These calculated values have been blurred a little, so none is exact

Task: estimate the approximate HSE06 result for the Ca_Al-Zn_Al pair in alpha-Al2O3 (remark: the host may rearrange around Ca_Al–Zn_Al(+2); the host may rearrange around Ca_Al–Zn_Al(+1)).
Answer: +2/+1 level relative to the VBM 0.16 eV